# Predictions of a model fitted to DFT

monoclinic CoF6H2K4Ti3 [P2/m]; ML-r2SCAN meta-GGA; Q_LSP (−ε′/ε″) at 633 nm 0.03
trigonal ordered In0.5Ga0.5Sb2 [P3m1]; ML-r²SCAN+rVV10; Q_LSP (−ε′/ε″) at 633 nm 0.17
tetragonal AlCo3 [P4/mmm]; ML-r2SCAN meta-GGA; Q_LSP (−ε′/ε″) at 633 nm 0.35
tetragonal Cu6NiRh [P4/mmm]; ML-r2SCAN meta-GGA; Q_LSP (−ε′/ε″) at 633 nm 0.49
La2Rh5B4 [C2/m]; ML-r2SCAN meta-GGA; Q_LSP (−ε′/ε″) at 633 nm 0.02
tetragonal CaIn5Ir [P4/mmm]; ML-r2SCAN meta-GGA; Q_LSP (−ε′/ε″) at 633 nm 0.34
tetragonal Au9Pt4 [I4/m]; ML-r2SCAN meta-GGA; Q_LSP (−ε′/ε″) at 633 nm 0.52
orthorhombic IrNiO3 [Pnma]; ML-r2SCAN meta-GGA; Q_LSP (−ε′/ε″) at 633 nm 0.02
Cu4AuAl [Cmmm]; ML-r2SCAN meta-GGA; Q_LSP (−ε′/ε″) at 633 nm 2.76
hexagonal Au7PdSr2 [P-6]; ML-r2SCAN meta-GGA; Q_LSP (−ε′/ε″) at 633 nm 0.34
tetragonal Be8C10Mn3Mo3 [I4/mmm]; ML-r2SCAN meta-GGA; Q_LSP (−ε′/ε″) at 633 nm 0.02
Cu5GaAl2 [Amm2]; ML-r2SCAN meta-GGA; Q_LSP (−ε′/ε″) at 633 nm 0.16
monoclinic Ba3Mg4Ni2 [C2/m]; ML-r2SCAN meta-GGA; Q_LSP (−ε′/ε″) at 633 nm 0.38
SrGa3Si3Pt [P4/mmm]; ML-r2SCAN meta-GGA; Q_LSP (−ε′/ε″) at 633 nm 0.08
AuCoAl11 [C2/m]; ML-r2SCAN meta-GGA; Q_LSP (−ε′/ε″) at 633 nm 0.61
orthorhombic Ca3PdPt2 [Cmmm]; ML-r2SCAN meta-GGA; Q_LSP (−ε′/ε″) at 633 nm 1.18
orthorhombic Al4Au4InMn [Pmc2_1]; ML-r2SCAN meta-GGA; Q_LSP (−ε′/ε″) at 633 nm 0.27
SrMg5Pt2 [Immm]; ML-r²SCAN+rVV10; Q_LSP (−ε′/ε″) at 633 nm 1.19
Ca2YGa3Ag12 [P-1]; ML-r2SCAN meta-GGA; Q_LSP (−ε′/ε″) at 633 nm 1.12
tetragonal As2CaPdRh [I-4m2]; ML-r2SCAN meta-GGA; Q_LSP (−ε′/ε″) at 633 nm 0.15
tetragonal Ag3GaPd4 [I4/mmm]; ML-r2SCAN meta-GGA; Q_LSP (−ε′/ε″) at 633 nm 0.45
Al7Zn8GaPd16 [P4/mmm]; ML-r2SCAN meta-GGA; Q_LSP (−ε′/ε″) at 633 nm 1.96
monoclinic Bi5Ir4Mg [C2/m]; ML-r2SCAN meta-GGA; Q_LSP (−ε′/ε″) at 633 nm 0.09
rhombohedral Cu4MgSn2Sr [R-3m]; ML-r2SCAN meta-GGA; Q_LSP (−ε′/ε″) at 633 nm 0.18